ThPt2Mg4 (space group I4/mmm), (321) surface by ML-r²SCAN → work function φ 3.41 eV
Ca2 O5 Ru2 Sc2 (space group C2/m), (40-1)-oriented surface by ML-r2SCAN+rVV10 → surface formation energy 1.35 J/m^2
InAlZnSe4(11-20) [R3m] contacted by MoP(10-10) [P-6m2] by ML-r2SCAN+rVV10 with HSE06 band edges (remark: this method failed a lab check) → n-type Schottky barrier 0.60 eV
Sr3MgV12O32 (space group C2/m) by ML-r2SCAN+U → electron effective mass 8.3 m_0
Ir1 Zn1 Zr6 (space group R-3) by ML-r²SCAN → formation enthalpy -0.29 eV/atom
Nb1 Ni4 Zn1 (space group F-43m) by ML-r²SCAN → unscreened plasma frequency 3.14 eV
ordered Mg0.5Zn0.5Se (space group I41/amd) by ML-r²SCAN (remark: without LO-TO splitting) → highest phonon wavenumber at q = 0 (without LO–TO splitting) 229 cm-1
largely disordered RuBe on top of a-Al2O3, interfacial oxygen 2 nm⁻² by ML-r²SCAN (remark: a learned potential made the glass) → work of separation with slabs frozen at the interface geometry 2.65 J/m^2
amorphous Ge60Sb17S23 by ML-HSE (remark: a learned potential made the glass) → estimated bandgap energy with band tails omitted 1.45 eV
N5 P1 Th1 Y2 (space group I4/mcm) by ML-r²SCAN → m_h* 0.77 m_0
Ba7 F2 H12 (space group P-6), (0001)-oriented surface by ML-r2SCAN+D4 → E_vac − E_VBM 4.50 eV
YZn11Ba (space group C2/m), neutral Ba vacancy, Ba-rich by ML-r²SCAN → ΔE_f 2.53 eV